Machine-learning estimates for materials that may not exist (not first-principles results)

Task: estimate the ML-r2SCAN+rVV10 result for melt-quenched amorphous aluminum silicon oxynitride (Si/(Al+Si) = 0.49, N/(N+O) = 0.29) (remark: a learned potential made the glass).
Answer: formation energy -2.5 eV/atom

Task: estimate the ML-r2SCAN+rVV10 result for melt-quenched amorphous Ge₀.₉Si₀.₁O₂ (remark: a learned potential made the glass).
Answer: formation energy -1.8 eV/atom

Q: What does ML-r2SCAN+rVV10 give for melt-quenched amorphous Si₀.₇Mg₀.₂₂Al₀.₀₈O₁.₇₄ (remark: a learned potential made the glass)?
A: The formation energy is -3.0 eV/atom.

Task: estimate the ML-r2SCAN+rVV10 result for melt-quenched amorphous Ge₀.₁₉Te₀.₃₉Se₀.₄₂ (remark: a learned potential made the glass).
Answer: formation energy 0.0 eV/atom